a-Se₀.₇₈Ge₀.₂₂
functional: an ML model of a learned potential
density: 3.93 g/cm3